Machine-learning estimates, not calculations

hexagonal LaCu₂(0001) deposited on trigonal Sc₂C(10-10) by surrogate r²SCAN+rVV10 => interface separation energy 2.6 J/m²